Estimated by a model fitted to DFT

B on Hf's site next to interstitial H in monoclinic HfO2 (P21/c) was studied in ML-predicted HSE06 (remark: shallow levels aren't counted), where its (+/0) thermodynamic transition level above the valence band edge equals 0.64 eV. Within ML-predicted r2SCAN, Se migration by the vacancy mechanism in ZrSiO4 (I41/amd) (zircon-type, on O's site, paired with a vacancy of O, charge 0) is found to have a migration barrier of 4.13 eV. Within ML-HSE06, Si_In–In_O in c-In2O3 is found to have a pairing energy (positive if bound) for (In_O-Si_In)^{6+} from In_O^{5+} + Si_In^{+} of 0.23 eV. Nb_Ga–Mo_Ga in beta-Ga2O3 was studied in ML-HSE06, where its pairing energy (positive if bound) for (Mo_Ga-Nb_Ga)^{3+} from Mo_Ga^{+} + Nb_Ga^{2+} equals -0.58 eV. Cl on N's site next to Re on Ga's site in wurtzite GaN (P63mc) was studied in surrogate HSE06, where its pairing energy (positive if bound) for (Cl_N-Re_Ga)^{2+} from Cl_N^{2+} + Re_Ga^{0} equals 0.49 eV. Within ML-predicted HSE06, Sn_Al–Si_Al in theta-Al2O3 (C2/m) is found to have a pairing energy (positive if bound) for (Si_Al-Sn_Al)^{2-} from Si_Al^{-} + Sn_Al^{-} of 0.58 eV. Within ML-HSE06, H_i–Li_Sn in rutile SnO2 (P42/mnm) is found to have a pairing energy (positive if bound) for Fermi level in the middle of the gap of 1.98 eV. Within ML-HSE06, K_i–Mg_Zn in wurtzite ZnO is found to have a pairing energy (positive if bound) for (Mg_Zn-K_i)^{+} from Mg_Zn^{0} + K_i^{+} of 0.05 eV. Within estimated HSE06, Be on Mo's site next to N on S's site in 2H-MoS2 (P63/mmc) is found to have a pairing energy (positive if bound) for Fermi level in the middle of the gap of -0.18 eV. Within surrogate HSE06, K_i–H_i in zinc-blende GaAs (F-43m) is found to have a pairing energy (positive if bound) for (H_i-K_i)^{2+} from H_i^{+} + K_i^{+} of -0.13 eV. Within surrogate HSE06, O_Ti–B_Ti in anatase TiO2 (I41/amd) (remark: shallow levels aren't counted) is found to have a (0/-) thermodynamic transition level above the valence band edge of 1.66 eV. N_i–S_O in α-quartz GeO2 was studied in estimated HSE06 (remark: shallow levels aren't counted), where its (3+/2+) thermodynamic transition level below the conduction band edge equals 4.67 eV. Within ML-estimated HSE06, Fe_Al–As_N in w-AlN is found to have a pairing energy (positive if bound) for Fermi level in the middle of the gap of 0.54 eV. Ti_Zr–Lu_Hf in ordered Hf0.5Zr0.5O2 (Pc) (chemically ordered alloy) was studied in estimated HSE06, where its pairing energy (positive if bound) for (Lu_Hf-Ti_Zr)^{0} from Lu_Hf^{0} + Ti_Zr^{0} equals 0.22 eV. Within ML-predicted HSE06, In on C's site next to O on C's site in 3C-SiC (F-43m) is found to have a pairing energy (positive if bound) for (In_C-O_C)^{0} from In_C^{-} + O_C^{+} of 1.4 eV. V_O–As_Si in sinoite (Si2N2O) was studied in estimated HSE06, where its pairing energy (positive if bound) for (As_Si-V_O)^{2-} from As_Si^{-} + V_O^{-} equals 1.85 eV. Na_i–Al_C in diamond (C) was studied in ML-estimated HSE06 (remark: shallow levels aren't counted), where its (+/0) thermodynamic transition level above the valence band edge equals 0.4 eV. Interstitial F next to interstitial F in zinc-blende GaP (F-43m) was studied in estimated HSE06 (remark: shallow levels aren't counted), where its (2+/0) thermodynamic transition level above the valence band edge equals 0.13 eV. Within estimated HSE06, Cd on Zr's site next to In on Zr's site in monoclinic ZrO2 (P21/c) (remark: shallow levels aren't counted) is found to have a (+/0) thermodynamic transition level above the valence band edge of 0.41 eV. Within ML-estimated HSE06, N_O–I_O in zircon-type HfSiO4 is found to have a pairing energy (positive if bound) for Fermi level at the valence band maximum of -2.19 eV. Within ML-HSE06, Ag on Si's site next to Br on Ge's site in zinc-blende SiGe (F-43m) (an ordered alloy) (remark: shallow levels aren't counted) is found to have a (0/-) thermodynamic transition level above the valence band edge of 0.97 eV. Within ML-r2SCAN, S migration by the interstitial mechanism in La2O3 (P-3m1) (hexagonal, charge 0) is found to have a migration barrier of 0.9 eV. Within ML-estimated HSE06, P_Ti–Mg_Ti in antiferrodistortive SrTiO3 (remark: shallow levels aren't counted) is found to have a (-/3-) thermodynamic transition level above the valence band edge of 3.37 eV. Within ML-predicted HSE06, Sn on Si's site next to Sn on Si's site in β-Si3N4 (P63/m) (remark: shallow levels aren't counted) is found to have a (2-/4-) thermodynamic transition level above the valence band edge of 4.98 eV.